## InAlSb (In content 18.75%)–InAlSb (In content 50%) heterointerface grown on AlAs0.125Sb0.875(001)
ML-HSE06+SOC results
remark: this method failed a lab check
electron barrier from the first layer into the second: -0.08 eV

## cubic ordered Al1.5In0.5O3 (Ia-3), O vacancy diffusion, ion charge: -2, path: the easiest
ML-HSE06 on a learned potential's paths results
migration barrier: 1.11 eV